Estimated by a model fitted to DFT

Task: estimate the ML-predicted r2SCAN result for Si atom at an interstitial site with charge -2 in ZrO2 (monoclinic).
Answer: activation energy for migration 2.03 eV

Q: What does estimated HSE06 give for the Fe_Ga substitutional defect and La on the Ga sublattice side by side in beta-Ga2O3 (space group C2/m) (remark: shallow levels aren't counted)?
A: The transition level for +1/0 relative to the VBM is 0.86 eV.

Task: estimate the surrogate HSE06 result for a nearest-neighbor pair of a H_i interstitial and a chromium atom at an interstitial site in monoclinic HfO2 (space group P21/c).
Answer: binding energy (positive if they attract) (Cr_i(+3) + H_i(+1) → Cr_i–H_i(+4)) -0.51 eV

Task: estimate the ML-estimated HSE06 result for oxygen in place of one lanthanum atom next to a P_O substitution in A-type La2O3.
Answer: binding energy of the 0 complex 3.63 eV

Q: What does ML-HSE06 give for Te on O's site next to interstitial H in alpha-Al2O3 (remark: shallow levels aren't counted)?
A: The transition level above valence band (+2/+1) is 1.52 eV.

Task: estimate the ML-predicted HSE06 result for Mo on B's site next to interstitial F in hexagonal BN (remark: shallow levels aren't counted).
Answer: transition level above valence band (+1/0) 2.25 eV

Q: What does estimated r2SCAN give for vacancy-mediated calcium diffusion in BAs (space group F-43m) (zinc-blende, on B's site, paired with a vacancy of B, charge +2)?
A: The rate-limiting migration barrier is 3.63 eV.

Task: estimate the ML-HSE06 result for S interstitial in the 0 charge state in HfZrO4 (ordered ferroelectric).
Answer: migration enthalpy 0.92 eV

Task: estimate the ML-HSE06 result for an extra, interstitial Li atom paired with a Ni_i interstitial in α-GaN (remark: shallow levels aren't counted).
Answer: transition level above valence band (+3/+2) 0.32 eV

Q: What does ML-HSE06 give for substitutional Sn on the Si site next to Al substituting for Si in β-Si3N4?
A: The binding energy (positive if they attract) (Al_Si(-1) + Sn_Si(-2) → Al_Si–Sn_Si(-3)) is -0.82 eV.

Q: What does ML-predicted HSE06 give for mobile interstitial Fe, q = +1 in HfSiO4 (zircon-type)?
A: The migration energy is 0.51 eV.

Q: What does ML-predicted r2SCAN give for Pd on interstitial sites with charge +2 in rhombohedral YOF?
A: The migration barrier is 2.1 eV.

Task: estimate the ML-predicted HSE06 result for Sn on Si's site next to interstitial H in 4H-SiC (remark: shallow levels aren't counted).
Answer: +1/-1 level, VBM-referenced 1.81 eV

Q: What does ML-estimated HSE06 give for the V_Ge-V_Ge pair in hexagonal GeO2?
A: The defect-pair binding energy for v_Ge(0) + v_Ge(0) → v_Ge–v_Ge(0) is 2.2 eV.

Task: estimate the surrogate HSE06 result for interstitial vanadium adjacent to a substitutional sulfur impurity in Si (remark: shallow levels aren't counted).
Answer: donor level (1+/0) above Ev 0.92 eV

Q: What does surrogate HSE06 give for the 1NN complex of the Ag-on-Al substitution with the C_Al substitutional defect in wurtzite AlN?
A: The complex binding energy with E_F at the valence band's top is 0.62 eV.

Q: What does ML-HSE06 give for Ga on Ca's site next to interstitial N in cubic CaF2 (remark: shallow levels aren't counted)?
A: The transition level above valence band (+3/+2) is 1.88 eV.

Task: estimate the estimated HSE06 result for the first-neighbour pair formed by Au on the Ge sublattice and the Mg_Ge substitutional defect in zinc-blende SiGe (space group F-43m) (an ordered alloy) (remark: shallow levels aren't counted).
Answer: -2/-3 thermodynamic level (from VBM) 0.94 eV

Task: estimate the surrogate HSE06 result for interstitial F beside interstitial Cr in zinc-blende GaAs (space group F-43m) (remark: shallow levels aren't counted).
Answer: transition level above valence band (0/-1) 1.3 eV

Q: What does estimated HSE06 give for Mn interstitial carrying total charge +3 in orthorhombic Si2N2O?
A: The kinetic barrier to long-range diffusion is 0.6 eV.

Q: What does surrogate HSE06 give for the first-neighbour pair formed by the Ge vacancy and one Br atom in place of a host Ge atom in diamond-cubic Ge?
A: The defect-pair binding energy for Br_Ge(+1) + v_Ge(-1) → Br_Ge–v_Ge(0) is 3.04 eV.

Task: estimate the estimated r2SCAN result for Mo in interstitial configuration [+2] in wurtzite ZnO.
Answer: hopping barrier for long-range diffusion 0.98 eV

Task: estimate the ML-predicted HSE06 result for Zn on Al's site next to interstitial K in zinc-blende AlAs (space group F-43m).
Answer: fixed-charge binding energy for Zn_Al(-1) + K_i(+1) → Zn_Al–K_i(0) 0.52 eV

Q: What does surrogate HSE06 give for N at an O site next to an extra, interstitial C atom in alpha-quartz SiO2 (space group P3221)?
A: The binding energy (positive if they attract) (between neutral defects) is 3.19 eV.